Approximate values from a learned model for materials that may not exist (not calculations)

1. H8N2O2Se2Si10Sn (space group P-1, #2): ML-r2SCAN+SOC valence-band spin-splitting energy 0.00 meV
2. Cl2Li5N (space group Immm, #71): ML-r2SCAN+SOC valence-band spin-splitting energy 0.00 meV
3. BaSr2Cd9Br24 (space group C2/c): ML-r2SCAN+SOC valence-band spin-splitting energy 0.00 meV
4. O9Se3Sm2 (space group P-1, #2): ML-r2SCAN+SOC valence-band spin-splitting energy 0.00 meV
5. Cs2HgSe4Zn2 (space group C2/m, #12): ML-r2SCAN+SOC valence-band spin-splitting energy 0.00 meV
6. CaCs2O7Ta2 (space group Imm2, #44): ML-r2SCAN+SOC valence-band spin-splitting energy 0.38 meV
7. F3Na3O3W (space group R3, #146): ML-r2SCAN+SOC valence-band spin-splitting energy 2.31 meV
8. C6H14ClVO5 (space group P2_1, #4): ML-r2SCAN+SOC valence-band spin-splitting energy 0.02 meV
9. C14H11FClVO (space group P-1, #2): ML-r2SCAN+SOC valence-band spin-splitting energy 0.00 meV
10. Ba5FO12V3 (space group Cmmm, #65): ML-r2SCAN+SOC valence-band spin-splitting energy 0.00 meV
11. CsF4KTl2 (space group P2/m, #10): ML-r2SCAN+SOC valence-band spin-splitting energy 0.00 meV
12. AuCaPbRbTe4 (space group P-1, #2): ML-r2SCAN+SOC valence-band spin-splitting energy 0.00 meV
13. AlF6Pr (space group Pn-3, #201): ML-r2SCAN+SOC valence-band spin-splitting energy 0.00 meV
14. Ba4LaO12ReW (space group R3m, #160): ML-r2SCAN+SOC valence-band spin-splitting energy 0.04 meV
15. TlAgSO4 (space group P63): ML-r2SCAN+SOC valence-band spin-splitting energy 4.09 meV
16. C11H16N2O3 (space group P-1): ML-r2SCAN+SOC valence-band spin-splitting energy 0.00 meV